Crystal & Symmetry & Theory & Result \\
\hline
Ba2SrInSF7 & P-1, no. 2 & ML-r²SCAN & longitudinal sound speed 4.30 km/s \\
R-3c InF3 (01-12) covered by P-3m1 Ba3MgNb2O9 (0001) & - & ML-r2SCAN+rVV10 & interface dipole -1.35 eV \\
RbMoO2F3 & Imma, no. 74 & ML-r2SCAN shifted to the HSE06 gap & refractive index at 589 nm (along c) 1.68 \\
Th2Sc2Si2C & P63mc & ML-r²SCAN & least unscreened plasma energy over polarisations 1.79 eV \\